Estimates, from a fitted model

# ML-estimated volume per atom V₀ [Å³]; ML-estimated formation energy [eV/atom]; ML-estimated melting point [K]; ML-estimated hardness [HV]; ML-estimated thermal conductivity [W/(m K)]
Na$_{6}$Mo$_{4}$W$_{3}$O$_{20}$ is 11.83, -2.19, 1400, 695, 3.22
H$_{4}$C$_{2}$SFO$_{2}$ is 10.93, -0.63, 310, 109, 1.73
NaC$_{6}$O$_{2}$N$_{2}$H$_{5}$S is 11.17, -0.31, 520, 154, 2.03
WBrO$_{4}$ is 16.08, -1.35, 770, 370, 2.29
BaSbCuF is 22.5, -1.84, 1300, 248, 2.07
CsDy2Br5 is 33.7, -2.05, 1000, 108, 0.51
Tb$_{0.15}$Sc$_{0.85}$NiGe is 15.92, -0.83, 1700, 714, 15.4
tetragonal YbTeBr (P4/nmm) is 31.4, -1.73, 1300, 156, 1.23
monoclinic CrSb$_{0.98}$Sc$_{0.02}$Te$_{4}$ (C2/m) is 28.5, -0.21, 950, 142, 2.39
BaNaSmO$_{3}$ is 16.66, -3.00, 1800, 494, 1.73
Rb$_{2}$GdW$_{6}$I$_{20}$ is 38.2, -0.56, 830, 120, 0.77
AlH$_{5}$S$_{2}$O$_{8}$ is 9.94, -1.51, 550, 283, 1.93
InK6Cl3O3 is 24.6, -1.89, 990, 118, 1.19
cubic Na$_{6}$In$_{16}$Au$_{7}$ (Fm$\bar{3}$m) is 22.9, -0.31, 770, 209, 29.6
Ba(AlS2)2 is 25.1, -1.81, 1600, 244, 1.95
AsC1.8S3I0.2NF8 is 16.72, -1.17, 320, 111, 1.10